ML estimates for known or invented materials (not calculations).

film of Cd(0001) on Mo-terminated Mo3Si(001) (A15 structure); ML-r2SCAN+rVV10 (remark: this method failed a lab check); work of separation 2.20 J/m²
SrGaSiBi2As5 (#2); ML-HSE; estimated band gap 0.48 eV
Hf4GeB (111) surface (#124); ML-r²SCAN; work function 3.58 eV
Rh2Ge3Te3 (#148); ML-r²SCAN; hole mass 0.168 m_e
93.6SrO–6.4Ta2O5 glass (mol%); ML-r2SCAN+rVV10 (remark: a learned potential made the glass); Young's modulus 55 GPa
amorphous Zr77La23 oxide; ML-r2SCAN+rVV10 (remark: a learned potential made the glass); formation energy -3.71 eV/atom
Pnma LaYO3(110)/F-43m SiGe(110) heterojunction; ML-r2SCAN+rVV10 with HSE06 band edges; valence offset (film less substrate) -3.38 eV
InxAl1−xAs (x = 0.8125)/In0.25Al0.75As0.3125Sb0.6875 heterojunction, coherently strained to (001)-oriented GaSb; ML-HSE06 + spin-orbit coupling (remark: this method failed a lab check); electron barrier from the first layer into the second 1.08 eV
CuInLa (#216); ML-r²SCAN; estimated band gap 0.00 eV
Ba2HgSe3 (I4/mcm); ML-HSE; estimated band gap 1.88 eV
Ca2RhO4 (#91); ML-r²SCAN; shear modulus 42.9 GPa
LaAg4Sn2 (100) surface (#65); ML-r²SCAN; work function 4.07 eV
Sr2Ca2PPd2N (#38); ML-r²SCAN; estimated band gap 0.00 eV
I41/amd TiO2(101) on top of R-3c In5Cl9(10-11); ML-r2SCAN+rVV10 (remark: this method failed a lab check); work of separation 0.41 J/m²
CoRu6Si (#123); ML-r²SCAN; shear modulus 126 GPa
1L-ZrS2 contacted by Mo(110); ML-r2SCAN+rVV10; unrelaxed work of separation 2.50 J/m²
SnMo6S8 (#147); ML-GGA-PBEsol; energy of formation -0.72 eV per atom
La3Cu2In (#123); ML-r²SCAN; shear modulus 21.0 GPa
PbCrIO6 (#149); ML-r²SCAN; energy of formation -1.19 eV per atom
P4/nmm PrOI(001) on I-42d CuGaS2(103), fit 4; ML-r2SCAN+rVV10 with HSE06 band edges (remark: 4f levels left out); valence offset (film less substrate) -0.70 eV
amorphous Hf52La38Pt10 oxynitride with 13% N; ML-r²SCAN (remark: a learned potential made the glass); static dielectric constant 22.3
ZnGa2SnN4 (#31), Zn self-interstitial; ML-HSE (remark: further charges may be stable); transition level above valence band (+1/0) 2.09 eV
PdGeO4 (#12), Sm substitutional on Ge; ML-HSE (remark: further charges may be stable; 4f levels left out); transition level above valence band (+1/0) 0.57 eV
Pm-3m PrCd(100) deposited on Fd-3m ZnGa2O4(110), fit 4; ML-r2SCAN+rVV10 with HSE06 band edges (remark: this method failed a lab check; 4f levels left out); electron barrier 0.31 eV